Neural-network predictions for possibly hypothetical materials:

| formula | space group | functional | remark | highest zone-center phonon frequency [cm-1] |
|---|---|---|---|---|
| Ba$_{2}$Ti$_{3}$S$_{8}$ | P$\bar{1}$ | ML-r2SCAN+rVV10 | without LO-TO splitting | 401 |
| Sn$_{3}$W(PO$_{4}$)$_{6}$ | R3 | ML-r2SCAN meta-GGA | without LO-TO splitting | 1278 |
| hafnium pyrovanadate | P6$_{3}$/mmc | ML-r2SCAN meta-GGA | without LO-TO splitting | 1080 |
| Lu$_{4}$MnS$_{7}$ | C2/m | ML-r2SCAN+rVV10 | without LO-TO splitting | 342 |
| Ca$_{5}$W$_{2}$N$_{7}$ | I4cm | ML-r2SCAN meta-GGA | without LO-TO splitting | 957 |
| SrCaOsN4 | P21/m | ML-r2SCAN meta-GGA | without LO-TO splitting | 1115 |
| Li$_{4}$Ta$_{3}$SbO$_{12}$ | C2 | ML-r2SCANh | without LO-TO splitting | 900 |
| CuScSnS3 | Cmc21 | ML-r2SCAN+rVV10 | without LO-TO splitting | 337 |